Compound & Space group & Functional & Interband ε2 (1 eV) \\
\hline
trigonal MgRh2Ge2 & P-3m1 & ML-r²SCAN & 16.6 \\
monoclinic La6Cr3TeS2 & C2/m & ML-r2SCAN+rVV10 & 23.1 \\
orthorhombic Sc7Ag4P4Ru & Amm2 & ML-r²SCAN & 23.8 \\
TiCdB8Cl2 & R-3c & ML-r²SCAN & 6.8 \\
cubic YRu4Ge2 & F-43m & ML-r²SCAN & 42.4 \\
monoclinic Sn6P2S3O & C2/m & ML-r2SCAN+rVV10 & 9.2 \\
orthorhombic CaRuZn3 & Cmcm & ML-r²SCAN & 39.0 \\
hexagonal OsTl & P6/mmm & ML-r²SCAN & 20.0 \\
tetragonal MoIrCuGa & I-4m2 & ML-r²SCAN & 32.3 \\
orthorhombic MgNiAl2 & Cmcm & ML-r²SCAN & 31.6 \\
orthorhombic MoVRh3 & Cmcm & ML-r²SCAN & 63 \\
rhombohedral Mg2Zr2Ir3 & R-3m & ML-r²SCAN & 26.3 \\
SrSc2Pt3 & P4/mmm & ML-r²SCAN & 22.5 \\
hexagonal NaPd3B & P6/mmm & ML-r²SCAN & 23.0 \\
hexagonal ZrGa2 & P6/mmm & ML-r²SCAN & 35.2 \\
tetragonal CaLa3Zr2Ag8Pt4 & I-4m2 & ML-r²SCAN & 31.9 \\